At the ML-r2SCAN level, TiAg8Zn2 (C2/m) shows a hyperbolic bandwidth of 0.000 eV.
At the ML-r2SCAN level, Au2 Sc3 Zn1 (P-3m1, No. 164) shows a hyperbolic bandwidth of 0.000 eV.
At the ML-r2SCAN level, Au3 Ba6 Co4 Sn20 (P6/m, No. 175) shows a hyperbolic bandwidth of 0.000 eV.
At the ML-r2SCAN level, Ga1 Mg4 Y5 (P4/mmm, No. 123) shows a hyperbolic bandwidth of 0.000 eV.
According to ML-r2SCAN, Hf1 La1 Sn3 (P63/mmc, No. 194) has a hyperbolic bandwidth of 0.000 eV.
At the ML-r2SCAN level, Ta3Pd4Ge4 (Immm) shows a hyperbolic bandwidth of 0.000 eV.
At the ML-r2SCAN+U level, Cd3 Mn1 O4 (Pmma, No. 51) shows a hyperbolic bandwidth of 0.000 eV.
At the ML-r2SCAN level, Al2 As1 La2 Sb1 (Pmm2, No. 25) shows a hyperbolic bandwidth of 0.000 eV.
At the ML-r2SCAN level, La1 N4 V1 (C2, No. 5) shows a hyperbolic bandwidth of 0.146 eV.
At the ML-r2SCAN level, Ag1 In8 Sn2 (C2/m, No. 12) shows a hyperbolic bandwidth of 0.000 eV.
At the ML-r2SCAN level, Mn1 Ni1 P2 (Pmn21, No. 31) shows a hyperbolic bandwidth of 0.000 eV.
According to ML-r2SCAN, ThCr2B6 (Immm) has a hyperbolic bandwidth of 0.000 eV.
According to ML-r2SCAN, Br8 La1 Zr4 (R-3m, No. 166) has a hyperbolic bandwidth of 0.233 eV.
According to ML-r2SCAN, CuCoPtRh (Pmmm) has a hyperbolic bandwidth of 0.000 eV.
At the ML-r2SCAN level, YScPt2Al (Imm2) shows a hyperbolic bandwidth of 0.000 eV.
According to ML-r2SCAN, Al4 Si2 Y3 (P-62m, No. 189) has a hyperbolic bandwidth of 0.000 eV.